However they are worded, all statements below give machine-learned estimates of the named method's results, not calculations or measurements. Some random noise has been added.

Result for interstitial Cr added to a vacant site bordered by one Se in substitutional positions in diamond-cubic Ge (Fd-3m), ML-estimated HSE06 hybrid DFT level, capture energy (drop in energy on adding one neutral interstitial to the neutral cluster): 3.20 eV.
Estimated relaxed work of separation (cost per unit area of detaching the film, with the impurity on the more favourable face) for NiAl(110) bonded to Mo2C(111) (ζ-Fe2N structure) with an amount of B equivalent to 1/4 ML in between (remark: this method has passed no lab check, and failed one on pairs that react) (ML-estimated r2SCAN+rVV10): 3.5 J/m2.
The ML-estimated HSE06 hybrid DFT data give the binding energy (positive if they attract) (between neutral defects) for the Va_O–Cd_Al center in rhombohedral AlLaO3 (R-3c, rhombohedral) as 4.3 eV.
The ML-estimated HSE06 hybrid DFT data give the complex binding energy for neutral pair from neutral constituents (energy released on pairing) for a scandium–tungsten defect pair (Sc_Ti–W_Sr) in tetragonal SrTiO3 (I4/mcm, #140) as about 3.20 eV.
The interstitial detachment energy (cost of moving the added interstitial far from the cluster, all species neutral) for a vacancy with four Mg on neighbouring lattice sites in Ge after capturing a single Nb interstitial, according to ML-estimated HSE06 hybrid DFT, is 2.29 eV.
[ML-estimated HSE06 hybrid DFT] The binding energy (positive if they attract) (between neutral defects) for a complex of a substitutional F dopant and a substitutional Mo dopant (F(Ge)–Mo(Ge)) in germanium is about 2.23 eV.
For Mn_{Si}–H_{Si} in zinc-blende Si0.5Ge0.5 (F-43m, ordered alloy), ML-estimated HSE06 hybrid DFT gives the binding energy E_b (energy released on pairing) for neutral pair from neutral constituents as 1.0 eV.
Next is the CuAu(101)/Ni2Si(210) (Co2Si structure) stack with 0.17 ML of N between the layers (remark: not checked against measurements), where ML-estimated r2SCAN meta-GGA puts the relaxed separation work at about 1.9 J/m2.
